Calculated results with some random noise added

wurtzite GaN (P63mc), Ca on Ga's site next to a vacancy of N by approximate HSE06 => binding energy (positive if they attract) (between neutral defects) 4.02 eV
monoclinic HfO₂ (P2₁/c), Nᵢ-Sn_Hf by approximate HSE06 => transition level above valence band (-1/-3) 3.42 eV
zinc-blende SiC, V_Si-O_C by approximate HSE06 (remark: v_Si can rearrange into a lower defect) => binding energy (positive if they attract) (between neutral defects) 5.18 eV
alpha-Al₂O₃, La_Al-Hf_Al by approximate HSE06 (remark: some electrons of Hf_Al–La_Al(-2) may be the host's own; the host may rearrange around Hf_Al–La_Al(-2)) => transition level above valence band (-1/-2) 8.16 eV